ML-RPBE gives the (121) surface of TiSi in Pnma an Ead of N using RPBE of -0.82 eV.

an ML model of the study of adsorption in HSE06 (starting from r²SCAN+rVV10's structures) predicts that the hexagonal DyKS₂ (101̄4) surface in P6₃/mmc has a HSE06 adsorption energy of CO of -0.41 eV.